Estimated by a model fitted to DFT

crystal  symmetry  system  method  remark  result
monoclinic HfO2  P2_1/c, #14  pair made of a nickel interstitial defect and a copper-for-hafnium substitution  ML-estimated hybrid DFT (HSE06)  shallow levels aren't counted  transition level above valence band (0/-1) 2.37 eV
α-Al2O3  R-3c, #167  pair made of a silicon-for-aluminum substitution and a silicon-for-aluminum substitution  estimated hybrid DFT (HSE06)  shallow levels aren't counted  transition level above valence band (0/-2) 6.9 eV